compound, symmetry, system, functional, remark, result
a-SiO2/a-HfO2 heterostructure with a ternary oxide interlayer of 75 cation% Pr and 25 cation% Tl, -, -, ML-r2SCAN, a learned potential made the glass; this method failed a lab check; the HfO2 is largely crystalline, threshold-voltage change (ΔVTH) -0.76 V
SrPdSn2Ge, No. 107, (116) surface, ML-r2SCAN, -, work function Φ 3.9 eV
BaAcNpN4, No. 107, "(103) surface, from the bulk band edges", ML-r2SCAN, -, IP 3.1 eV
Dy3AlO6, R-3, -, ML-r²SCANh, -, static dielectric constant κ 12
amorphous W79Al21 oxynitride with 14% N, -, -, ML-r2SCAN, a learned potential made the glass, static dielectric constant 11
Ho3Au3InSi2, P-62m, (30-31) surface, ML-r2SCAN, -, work function Φ 3.9 eV
Pr4RuCO10, No. 36, -, ML-r2SCAN, 4f levels left out, predicted E_gap 0.9 eV
LiCa6Cu22, No. 225, -, ML-r2SCAN, -, predicted E_gap 0.0 eV
VZn2, No. 71, (101) surface, ML-r2SCAN, -, H adsorption energy (r2SCAN) -0.6 eV
melt-quenched amorphous Zr-Te-Ga-O (cation ratio Zr:Te:Ga = 62:21:17), -, -, ML-r2SCAN, a learned potential made the glass, static dielectric constant 19
dithallium tritelluride, No. 169, "Te_i diffusion, path: the easiest", ML-r²SCAN+rVV10 on a learned potential's paths, -, diffusion barrier 0.3 eV
InxGa1−xAs (x = 0.125)/InP heterostructure (substrate: ZnTe(110)), -, -, ML-HSE06 with spin–orbit coupling, this method failed a lab check, barrier height for electrons going from In0.125Ga0.875As to InP 0.4 eV
PuRhC2, No. 38, -, ML-r2SCAN, -, Drude plasma energy ħΩ_p 1.3 eV
thorium, No. 225, single sulfur impurity atom, ML-r2SCAN, -, solution energy referenced to the solute's elemental chemical potential -1.7 eV
amorphous Al46Si39Sr15 oxynitride with 15% N, -, -, ML-r2SCAN, a learned potential made the glass, formation energy -2.8 eV atom⁻¹
Zn0.625Cd0.375Se/InAs0.75P0.25 on GaSb(001), -, -, ML-HSE06 with spin–orbit coupling, this method failed a lab check, barrier height for holes going from Zn0.625Cd0.375Se to InAs0.75P0.25 -0.6 eV
amorphous Ru47Sr31Si22 oxynitride with 21% N, -, -, ML-r2SCAN, a learned potential made the glass, predicted band gap including tail states 2.3 eV
GaAs1−xSbx (x = 0.6875)/GaAs1−xPx (x = 0.4375) heterostructure (substrate: GaAs(001)), -, -, ML-HSE06 with spin–orbit coupling, this method failed a lab check, barrier height for electrons going from GaAs0.3125Sb0.6875 to GaAs0.5625P0.4375 0.1 eV
BeSnP2, No. 33, -, ML-r²SCAN+rVV10, -, predicted E_gap 1.1 eV
amorphous La66Sr34 oxynitride with 50% N, -, -, ML-r2SCAN, a learned potential made the glass, static dielectric constant 24
NiPt2SiCd2, No. 194, (10-10) surface, ML-RPBE, -, H adsorption energy (RPBE) -0.3 eV
MgAu2O4, P21/c, "neutral O vacancy, O-rich", ML-r2SCAN, -, E_f 2.1 eV
Zr3Si, Pnma, "Zr and Si on each other's sites, charge: 0", ML-r2SCAN, -, E_f (close antisite pair) 3.1 eV
SrPb3O4, P-3m1, "neutral O vacancy, O-rich", ML-r²SCAN+rVV10, -, E_f 3.6 eV